Estimates, from a fitted model

Columns: ML-estimated heat of formation [eV/atom]; ML-estimated mean atomic volume [Å³]; ML-estimated thermal conductivity λ [W/(m K)]; ML-estimated Debye temperature [K]; ML-estimated melting temperature T_m [kelvins]
TmIn2 -0.51 24.5 19.7 207 1412
Lu2CO5 -3.1 11.78 3.12 384 1981
MoH6 (P-3m1, No. 164) 0.21 7.80 9.7 359 322
Ge0.2OsSi0.8 -0.36 13.55 6.1 325 1949
Co2.61Cu0.39O4 -1.2 9.37 7.4 482 1584
Sr(SbO2)2 -2.0 18.28 1.92 241 1114
NaGa (Fd-3m, No. 227) -0.18 21.1 9.2 262 749
EuF5 -2.8 14.84 1.73 221 558